Estimated by a model fitted to DFT

Task: estimate the ML-predicted r2SCAN+rVV10 result for MoSi2-type TaNi2(110) with a CsCl-type YbIn(110) overlayer.
Answer: ideal work of separation 2.8 J/m2

Task: estimate the ML-predicted r2SCAN+rVV10 result for hexagonal Zr(10-11) with an α-W(100) overlayer.
Answer: ideal work of separation 5.7 J/m2

Q: What does ML-predicted r2SCAN+rVV10 give for SnSe(111) [Cmcm] with an orthorhombic Ag3Sn(001) overlayer (remark: this method failed a lab check: work of separation)?
A: The ideal work of separation is 0.7 J/m2.

Task: estimate the ML-predicted r2SCAN+rVV10 result for I4/mcm CoSn2(101) on Pm-3m FeRh(100).
Answer: ideal work of separation 3.3 J/m2

Task: estimate the ML-predicted r2SCAN+rVV10 result for Fm-3m Ag(110) on Pm-3m MgAu(111).
Answer: ideal work of separation 2.2 J/m2

Q: What does ML-predicted r2SCAN+rVV10 give for I41/amd Mo2N(001) on Pm-3m Ti3AlC(111)?
A: The ideal work of separation is 4.1 J/m2.

Task: estimate the ML-predicted r2SCAN+rVV10 result for α-SeO2(100) with a rhombohedral Ga2O3(01-12) overlayer.
Answer: ideal work of separation 0.5 J/m2

Task: estimate the ML-predicted r2SCAN+rVV10 result for cubic Ir3Ge7(110) with a cubic LaS(100) overlayer.
Answer: ideal work of separation 1.7 J/m2